Crystal	Functional	Remark	Unrelaxed work of adhesion [J/m²]
largely disordered Cr3Ca gate electrode on SiO2	ML-DFT (r2SCAN)	a learned potential made the glass	3.27
SnZr gate electrode on ZrO2	ML-DFT (r2SCAN)	a learned potential made the glass	1.92
Al3Sb gate electrode on ZrO2	ML-DFT (r2SCAN)	a learned potential made the glass	1.86
Mo3Au gate electrode on Al2O3	ML-DFT (r2SCAN)	a learned potential made the glass	1.35